Neural-network predictions (not calculations).

* P63/mmc Zr3Al3C5(0001) on R-3c Ga2O3(0001): ML-r2SCAN+rVV10 with HSE06 band edges (remark: this method failed a lab check) Schottky barrier Φn 0.3 eV
* PtIn2(111) [Fm-3m]/ZnS(0001)A [P63mc] [4H polytype] interface: ML-r2SCAN+rVV10 with HSE06 band edges (remark: this method failed a lab check) Schottky barrier Φn 1.8 eV
* NbP(001) [I41md]/KMgH3(100) [Pm-3m] interface: ML-r2SCAN+rVV10 with HSE06 band edges (remark: this method failed a lab check) Schottky barrier Φn 0.9 eV
* In(110) [I4/mmm]/4H SiC(0001)A interface, coincidence cell 2: ML-r2SCAN+rVV10 with HSE06 band edges (remark: this method failed a lab check) Schottky barrier Φn 1.5 eV